Machine-learned estimates follow: all values approximate what the named method would give, and none is a calculation or measurement. Some random noise has been added.

For a system consisting of the hafnium interstitial added to a monovacancy with two N substituted in its first shell in Si-I, the ML-HSE06 attachment energy (one extra neutral interstitial joining a neutral cluster, positive if bound) is 3.9 eV.
In this work, the relaxed adhesion energy (work per area to split the interface, minimized over which surface keeps the impurity) for indium(101) bonded to N-ended ε-Fe2N-type ditantalum nitride (-12-11) with 6.9 atoms of fluorine per square nanometre in between (remark: this method has passed no lab check, and failed one on pairs that react) at the ML-r2SCAN+rVV10 level is about 0.6 J/m^2.
For the best-site segregation energy (interface minus semiconductor interior) of an extra carbon atom between lattice sites at the Au2Ga (relaxed from COD 1510410)/germanium(001) interface (remark: an idealized interface), ML-r2SCAN yields -2.1 eV.
In the ML-HSE06 description of the Pd_i-Ga_Mo associate in 2H-molybdenum disulfide (No. 194), the binding energy (positive if they attract) (between neutral defects) is 1.3 eV.
Question: For substitutional H on the Ge site paired with substitutional In on the Ge site in zinc-blende SiGe (#216, alloy with ordered site occupancy), what is the binding energy (positive if they attract) (between neutral defects) in ML-HSE06? Answer: 1.0 eV.
Here the work of separation for iridium(111) bonded to silicon nitride (0001) (α-silicon nitride type) with a sheet density of 1.9e14 sulfur atoms per cm² in between (remark: this method failed its lab check) is given by ML-r2SCAN+rVV10 as 1.54 J/m^2.
Property: total neutral-cluster binding energy; system: the dopant-decorated vacancy AsPV in diamond cubic Si (Fd-3m); ML-HSE06 value: 3.35 eV.
Going by ML-HSE06, the complex binding energy (isolated defects minus complex) for neutral defects for interstitial fluorine adjacent to interstitial platinum in rutile (TiO$_{2}$) should be 3.0 eV.
With the ML-r2SCAN+rVV10 functional, the film-substrate work of separation (including relaxation, with the impurity remaining on the surface where it is more stable) for lead(001) in contact with lithium niobate-type lithium niobate (11-20) across an interface containing 0.43 ML of chlorine (remark: this method failed a lab check: a work of adhesion's change between two substrates) works out to about 0.6 J/m^2.
Density functional theory with ML-HSE06 puts the binding energy Eb for neutral pair from neutral constituents (positive if bound) for a H_S-O_i pair in 2H-WS2 (P63/mmc, hexagonal) at about 2.90 eV.
The ML-r2SCAN functional places the segregation energy (final minus initial energy as the dopant leaves the semiconductor interior for the best interface site) for the hafnium interstitial at the silicon(110) face beneath a layer of cadmium (remark: an idealized interface) at -1.5 eV.
Turning to an extra platinum atom between lattice sites located at the silicon(110)/PdSn4 boundary (remark: an idealized interface), the ML-r2SCAN segregation energy (dopant energy at the best interface site minus that inside the semiconductor) amounts to about -1.9 eV.
